Machine-learning estimates, not calculations

Formula, Method, Remark, Work of separation [J/m²]
Fm-3m Pt(111) on Pnma TlAgTe(001), ML-estimated r2SCAN+rVV10, this method failed a lab check: work of separation, 2.1
Pm-3m ScRh3(100) on Pnma CaZrO3(001), ML-estimated r2SCAN+rVV10, this method failed a lab check: work of separation, 1.72
film of CrB-type NiB(010) on orthorhombic CuSe2(101), ML-estimated r2SCAN+rVV10, -, 1.25
film of cubic Mo3Ge(100) on Nowotny–Juza LiZnN(110), ML-estimated r2SCAN+rVV10, this method failed a lab check: work of separation, 2.98
Pm-3n Nb3Ge(111) on R-3m Sb2Te3(0001), ML-estimated r2SCAN+rVV10, this method failed a lab check: work of separation, 2.41
film of trigonal Ta2C(0001) on hexagonal HfB2(10-11), ML-estimated r2SCAN+rVV10, -, 4.83
P6/mmm FeSn(0001) on P4/nmm SnO(001), ML-estimated r2SCAN+rVV10, this method failed a lab check: work of separation, 1.16
film of hexagonal Re(0001) on A15 Nb3Au(111), ML-estimated r2SCAN+rVV10, -, 4.47
film of cubic MgAu(111) on Nowotny–Juza LiZnP(110), ML-estimated r2SCAN+rVV10, this method failed a lab check: work of separation, 1.26
Cmcm Nb2B3(010) on I41md NbAs(001), ML-estimated r2SCAN+rVV10, -, 4.01
film of cubic Fe(111) on hexagonal Hf5Si3(0001), ML-estimated r2SCAN+rVV10, -, 3.9
film of hexagonal Cr2AlC(0001) on trigonal MgI2(0001), ML-estimated r2SCAN+rVV10, this method failed a lab check: work of separation, 0.23
film of cubic Cu3NbSe4(110) on orthorhombic CaSnO3(100), ML-estimated r2SCAN+rVV10, -, 0.93
P4/mmm CoPt(100) on R-3 NiTiO3(0001), ML-estimated r2SCAN+rVV10, this method failed a lab check: work of separation, 1.48
film of hexagonal TaS2(0001) on cubic PbTe(111), ML-estimated r2SCAN+rVV10, this method failed a lab check: work of separation, 0.51
film of trigonal Ti2O(01-11) on tetragonal AlInP2(001) [zincblende (100)], ML-estimated r2SCAN+rVV10, this method failed a lab check: work of separation, 2.13